Estimates for ideal, clean interfaces

Pd(001) deposited on PbWO4(001) (scheelite structure) by estimated r2SCAN+rVV10 (remark: this method failed a lab check: a work of adhesion's change between two substrates) -> work of separation 0.9 J m-2
P63/mmc CuS(0001) on R-3m Bi2Te2Se(0001) by estimated r2SCAN+rVV10 (remark: this method failed a lab check: work of separation) -> work of separation 0.6 J m-2